Surrogate-model predictions

Within surrogate r2SCAN+rVV10, Cu2ZnGeSe4(101) covered by CsBr(110) is found to have a work of separation per unit area of 0.34 J m-2.
CrSi2(10-10) covered by body-centered cubic W(110) was studied in surrogate r2SCAN+rVV10 (remark: this method failed a lab check: work of separation), where its work of separation per unit area equals 4.74 J m-2.
Within surrogate r2SCAN+rVV10, Th3N4(0001) covered by BaS(100) is found to have a work of separation per unit area of 0.7 J m-2.
Within surrogate r2SCAN+rVV10, Pm-3m TiIr3(111) on Pm-3m Cu3Au(111) is found to have a work of separation per unit area of 4.15 J m-2.
Within surrogate r2SCAN+rVV10, TbTe(100) covered by Cu3Ge(100) is found to have a work of separation per unit area of 1.28 J m-2.
BiTaO4(010) covered by IrO2(100) was studied in surrogate r2SCAN+rVV10 (remark: this method failed a lab check: work of separation), where its work of separation per unit area equals 0.63 J m-2.
Within surrogate r2SCAN+rVV10, Nb3Au(100) covered by Nb(100) is found to have a work of separation per unit area of 4.44 J m-2.
Within surrogate r2SCAN+rVV10, TaAs2(10-1) covered by Hf(0001) is found to have a work of separation per unit area of 3.14 J m-2.